Estimates, from a fitted model

# ML-estimated characteristic Debye temperature [K]; ML-estimated modulus of rigidity [GPa]; ML-estimated formation enthalpy [eV/atom]; ML-estimated thermal conductivity [W/(m K)]
Zr12Ir4N3, 303 74 -1.12 5.3
Tm26Ru8P9, 224 42.9 -0.96 2.06
Li0.88Nb3O0.5N3.5, 472 125 -1.33 13.8
CuInPb2Se4 [F-43m], 171 17.5 -0.49 0.65
La2.7Ce0.3Ni1.89Sn7, 244 35.7 -0.69 13.8
Zr4Sc2O, 312 47.9 -0.99 5.4
K4Ni7As6O24, 399 36.5 -1.61 3.81
Ba0.92Ni4Sb4.22Sn7.78, 264 41.7 -0.33 17.7